Estimates, from a fitted model

Columns: ML-estimated direct bandgap [eV]; ML-estimated band gap energy [electron-volts]; ML-estimated average atomic volume [Å³]
TlCdCl2.8I0.2 (Pnma): 4.44 3.7 27
Ge0.2Sn0.8S: 1.37 1.3 24
Nb$_{0.82}$C$_{0.18}$N$_{0.5}$O$_{1.5}$: 2.77 2.3 12.5
CsZnAsS$_{4}$: 3.14 2.8 28
CsBa$_{2}$Er$_{2}$Ag$_{5}$S$_{8}$: 2.42 2.2 24
NbTl$_{3}$Se$_{4}$: 2.04 1.7 30
SrDySe3Ag: 2.40 2.1 25
SrDyCuO3: 3.74 3.3 16.0
B$_{0.28}$P$_{6.72}$Re$_{3}$: 0.90 0.66 14.4
Zn$_{0.5}$Cd$_{0.5}$O: 2.40 2.7 12.9
Ta$_{0.2}$Hf$_{0.5}$N$_{0.5}$O$_{1.8}$: 3.43 3.0 13.1
Li$_{9}$NdN$_{4}$: 2.82 2.3 11.1
BiIn$_{6}$O$_{10}$: 3.72 3.2 13.0
Al$_{0.13}$Fe$_{1.87}$O$_{3}$: 2.21 2.3 10.2
K$_{3}$Eu$_{2}$I$_{8}$: 2.55 2.5 44
KGdTe1.4Se0.6: 2.15 2.3 34
Al3BN (P63/mmc): 2.24 1.2 12.0
Sc2NiS4 (Fd-3m): 1.43 1.2 19.1
Ca$_{4}$Al$_{3}$Br$_{2}$N$_{5}$: 4.38 3.8 16.5
Y0.8Sb1.2S3: 1.73 1.5 24
rhombohedral Cu$_{1.8}$S$_{0.94}$Se$_{0.06}$ (R$\bar{3}$m): 1.63 2.1 15.4
Ta$_{0.7}$Hf$_{0.5}$N$_{0.5}$O$_{1.3}$: 1.52 1.3 11.7
BiS$_{0.3}$Se$_{0.7}$I: 1.38 1.3 31
SnNCl: 3.50 2.5 19.1
Au$_{4}$GaSe$_{4}$: 1.25 1.3 23
Sn$_{2}$SeS: 1.13 1.0 25
Mo$_{0.995}$Ga$_{0.005}$Se$_{2}$: 1.46 1.4 20
calcium dodecaboride (CaB$_{12}$): 1.27 0.9 8.2
CdZn$_{2}$SO$_{6}$: 4.94 4.4 12.6
trigonal Ga$_{2}$NiSe$_{4}$ (P$\bar{3}$m1): 1.14 1.2 22
Sr$_{3}$Li$_{2}$Ge$_{2}$Se$_{8}$: 2.29 2.4 26
Cs2NiAs2: 1.01 0.63 32